Estimates for ideal, clean interfaces

Within surrogate r2SCAN+rVV10, Im-3m Nb(100) on Pm-3m MgPd(111) is found to have an ideal work of separation of 3.48 J/m2. Within surrogate r2SCAN+rVV10, Pm-3m LaCd(111) on P-31m BaSb2O6(11-20) (remark: this method failed a lab check: work of separation) is found to have an ideal work of separation of 3.72 J/m2. Within surrogate r2SCAN+rVV10, Cmce P(010) on I41/amd ScVO4(101) is found to have an ideal work of separation of 0.44 J/m2. Within surrogate r2SCAN+rVV10, the Cu$_3$AsS$_4$(110)/SnO$_2$(100) interface is found to have an ideal work of separation of 0.39 J/m2. Within surrogate r2SCAN+rVV10, the LaMg(100)/PdTe(10$\bar{1}$0) interface is found to have an ideal work of separation of 2.44 J/m2. the Ga(001)/Hf$_5$Si$_3$(10$\bar{1}$1) interface was studied in surrogate r2SCAN+rVV10, where its ideal work of separation equals 2.84 J/m2. Within surrogate r2SCAN+rVV10, P42/mnm V8N(100) on I-42d CuGaTe2(110) (remark: this method failed a lab check: work of separation) is found to have an ideal work of separation of 2.71 J/m2. P63/mmc AuSn(10-10) on R-3 Mo3Te4(01-12) was studied in surrogate r2SCAN+rVV10, where its ideal work of separation equals 0.77 J/m2.